ML estimates (not first-principles results)

amorphous Si60V22Sc18 oxide; ML-r²SCAN (remark: a learned potential made the glass); per-atom formation energy -2.93 eV/atom
glassy Si0.39Ta0.32La0.29O2.02; ML-r²SCAN (remark: a learned potential made the glass); per-atom formation energy -3.19 eV/atom
glassy Al0.41Sc0.33Si0.17Ti0.09O1.63; ML-r²SCAN (remark: a learned potential made the glass); per-atom formation energy -3.27 eV/atom
glassy magnesium aluminum strontium oxynitride (Mg0.59Al0.23Sr0.18O0.784N0.221); ML-r²SCAN (remark: a learned potential made the glass); per-atom formation energy -2.40 eV/atom
glassy Si0.67Mg0.33O1.67; ML-r²SCAN (remark: a learned potential made the glass); per-atom formation energy -2.91 eV/atom
amorphous Sb52Sc44Ti4 oxide; ML-r²SCAN (remark: a learned potential made the glass); per-atom formation energy -2.54 eV/atom
glassy S0.43Ge0.3Si0.16Ga0.11; ML-r²SCAN+D3 (remark: a learned potential made the glass); per-atom formation energy -0.28 eV/atom
glassy S0.66Ge0.19As0.15; ML-r²SCAN+D3 (remark: a learned potential made the glass); per-atom formation energy -0.16 eV/atom
glassy silicon titanium oxynitride (Si0.96Ti0.04O1.333N0.444); ML-r²SCAN (remark: a learned potential made the glass); per-atom formation energy -2.36 eV/atom
glassy Se0.38Sb0.3As0.19Ge0.13; ML-r²SCAN+D3 (remark: a learned potential made the glass); per-atom formation energy -0.06 eV/atom
glassy La0.34Si0.34Mg0.32O1.51; ML-r²SCAN (remark: a learned potential made the glass); per-atom formation energy -3.25 eV/atom
glassy Al0.32Si0.31Sc0.29Ta0.08O1.73; ML-r²SCAN (remark: a learned potential made the glass); per-atom formation energy -3.19 eV/atom
a-Ga–Te–Se (21 at.% Ga, 65 at.% Te and 14 at.% Se); ML-r²SCAN+D3 (remark: a learned potential made the glass); per-atom formation energy -0.14 eV/atom
glassy Si0.6Ta0.23Al0.17O2.03; ML-r²SCAN (remark: a learned potential made the glass); per-atom formation energy -2.94 eV/atom
amorphous Si68La25Sc7 oxynitride with 20% N; ML-r²SCAN (remark: a learned potential made the glass); per-atom formation energy -2.77 eV/atom
glassy Sb0.47Ge0.25Se0.17Ga0.11; ML-r²SCAN+D3 (remark: a learned potential made the glass); per-atom formation energy -0.08 eV/atom
glassy Ge0.53Se0.39S0.05As0.03; ML-r²SCAN+D3 (remark: a learned potential made the glass); per-atom formation energy -0.08 eV/atom
amorphous Si62Sr35Mg3 oxide; ML-r²SCAN (remark: a learned potential made the glass); per-atom formation energy -3.08 eV/atom
amorphous Si49Al42Sr9 oxynitride with 6% N; ML-r²SCAN (remark: a learned potential made the glass); per-atom formation energy -2.92 eV/atom
glassy magnesium aluminum oxynitride (Mg0.78Al0.22O0.936N0.116); ML-r²SCAN (remark: a learned potential made the glass); per-atom formation energy -2.57 eV/atom
glassy silicon tantalum oxynitride (Si0.95Ta0.05O1.055N0.647); ML-r²SCAN (remark: a learned potential made the glass); per-atom formation energy -2.09 eV/atom
glassy Te0.64Al0.25As0.11; ML-r²SCAN+D3 (remark: a learned potential made the glass); per-atom formation energy -0.18 eV/atom
glassy aluminum tellurium tantalum oxynitride (Al0.49Te0.43Ta0.08O1.093N0.468); ML-r²SCAN (remark: a learned potential made the glass); per-atom formation energy -1.87 eV/atom
amorphous Al60Si23Sr17 oxide; ML-r²SCAN (remark: a learned potential made the glass); per-atom formation energy -3.15 eV/atom
glassy S0.76Ge0.24; ML-r²SCAN+D3 (remark: a learned potential made the glass); per-atom formation energy -0.18 eV/atom
amorphous As42Y36Sc22 oxynitride with 21% N; ML-r²SCAN (remark: a learned potential made the glass); per-atom formation energy -2.61 eV/atom
glassy silicon lanthanum oxynitride (Si0.79La0.21O1.175N0.48); ML-r²SCAN (remark: a learned potential made the glass); per-atom formation energy -2.49 eV/atom
glassy Si0.58La0.2Al0.18Sr0.04O1.77; ML-r²SCAN (remark: a learned potential made the glass); per-atom formation energy -3.15 eV/atom
glassy gallium yttrium scandium oxynitride (Ga0.54Y0.37Sc0.09O1.306N0.129); ML-r²SCAN (remark: a learned potential made the glass); per-atom formation energy -2.72 eV/atom
amorphous Ta57Si25Al18 oxide; ML-r²SCAN (remark: a learned potential made the glass); per-atom formation energy -2.96 eV/atom
amorphous As26Ge8Sb12Te47Se7; ML-r²SCAN+D3 (remark: a learned potential made the glass); per-atom formation energy 0.06 eV/atom
glassy Ga0.41Te0.31Se0.24As0.04; ML-r²SCAN+D3 (remark: a learned potential made the glass); per-atom formation energy -0.38 eV/atom